## cubic InSi₂SnGe₂Rh₁₀ (space group F4̄3m)
ML-r2SCAN results
reflectance (450 nm): 53 %

## Sr2Au3Cu5 (space group Ibam)
ML-r2SCAN results
reflectance (450 nm): 54 %